However they are worded, all statements below give machine-learned estimates of the named method's results, not calculations or measurements. Some random noise has been added.

Going by ML-HSE06, the association energy (energy cost of separating the pair) for neutral pair from neutral constituents for O(Ge)–Ptᵢ in diamond-cubic germanium should be about 1.60 eV.
If you need the relaxed film-substrate work of separation for Be(0001)/rock salt-structured KBr(110) with 1/4 ML of S between film and substrate (remark: not checked against measurements), ML-r²SCAN gives about 0.2 J/m^2.
As for the Au(001)/rhombohedral MoB2-structured MoB2(10-14) junction incorporating an amount of H equivalent to 1 ML (remark: not checked against measurements), the relaxed separation energy per unit area with ML-r²SCAN comes out at about 0.61 J/m^2.
If you need the binding energy of the complex for neutral pair from neutral constituents (positive = bound) for N on Ge's site next to Sc on Si's site in zinc-blende SiGe (F-43m, an ordered alloy), ML-HSE06 gives about 2.99 eV.
We report the ML-HSE06 binding energy (positive if they attract) (between neutral defects) for a pair made of tungsten at an interstitial site and tantalum on a lattice site in diamond cubic Si (Fd-3m) as 1.52 eV.
What does ML-HSE06 give for the capture energy (drop in energy on adding one neutral interstitial to the neutral cluster) of the S interstitial bound to a vacancy with three S on neighbouring lattice sites in diamond-cubic germanium (Fd-3m)? about 2.1 eV.
ML-r²SCAN predicts the interfacial work of separation (both surfaces relaxed, impurity retained by the one that binds it more strongly) for the RuAl(110)/Sr-terminated orthorhombic perovskite-structured SrHfO3(101) interface after the addition of a sheet density of 5.3e14 S atoms per cm² (remark: not checked against measurements) to be 0.4 J/m^2.
At the ML-HSE06 level, the interstitial trapping energy (energy before capture minus energy after, neutral charge states throughout) for the defect in diamond cubic Si (Fd-3m) made by adding an interstitial Li atom to the vacancy-dopant cluster SV is 1.9 eV.
For the pairing energy for neutral defects (> 0 is attractive) of Ga on Ge's site next to vanadium on Ge's site in diamond-cubic Ge (Fd-3m), ML-HSE06 yields about 0.8 eV.
Turning to an extra Fe atom between lattice sites at the interface that Si(100) forms with BaSi (remark: an idealized interface), the ML-r²SCAN best-site segregation energy (interface minus semiconductor interior) amounts to about -2.03 eV.
Property: association energy (isolated defects minus complex) for neutral defects; system: Sb on O's site next to interstitial Mn in wurtzite ZnO (P63mc); ML-HSE06 value: about 2.4 eV.
We consider an interstitial F atom sitting between the a-Ta0.7Ga0.3O2.2 film and the Si(100) surface (remark: an idealized interface; a learned potential made the glass), for which the ML-r²SCAN segregation energy (energy change on moving the dopant from inside the semiconductor to its most stable interface site) is -1.2 eV.
ML-HSE06 puts the binding energy (positive if they attract) (between neutral defects) for Ba on Ga's site next to Cl on Sb's site in zinc-blende GaSb (F-43m) at about 2.6 eV.
With ML-HSE06, the total association energy (energy released when the vacancy and all dopants come together, all species neutral) for the vacancy-dopant cluster Sb2PV in Ge is 4.5 eV.
For Ag at an interstitial site sitting between the TiNiGa film and the Ge(110) surface (remark: an idealized interface), the bulk-to-interface transfer energy (dopant energy at the best interface site minus that in the semiconductor) at the ML-r²SCAN level of theory is about -1.7 eV.
Next is a single Al atom replacing Si at the plane of contact between Ta5Si3 and Si(111) (remark: an idealized interface), where ML-r²SCAN puts the energy of segregation (dopant at the optimal interface site minus dopant in the semiconductor) at -1.61 eV.
In ML-r²SCAN+rVV10, the relaxed work of separation (cost per unit area of detaching the film, with the impurity on the more favourable face) associated with Ir(111) on B-terminated aluminium diboride-structured TiB2(0001) with S at an areal density of 10.8 nm^-2 trapped beneath the film (remark: this method has passed no lab check, and failed one on pairs that react) is about 0.83 J/m^2.
